Estimates, from a fitted model

# ML-estimated band gap [electronvolts]; ML-estimated thermal conductivity [W/(m K)]; ML-estimated enthalpy of formation ΔH_f [eV per atom]
NaSnAgS3 (space group P21/c): 2.18, 0.59, -0.65
Ag2CdSiS4: 2.72, 0.56, -0.57
ErTa7Se19: 0.61, 0.99, -0.87
NiCu(PSe3)2: 1.16, 2.29, -0.24
Ag5As(S2Cl)2: 2.08, 0.225, -0.29
SrMg2Bi2: 0.44, 3.82, -0.68
Ga1.94Fe0.06O3: 4.40, 9.9, -2.23
Sn1.9Pt0.1AuBr7 (space group P-1): 1.98, 0.51, -0.66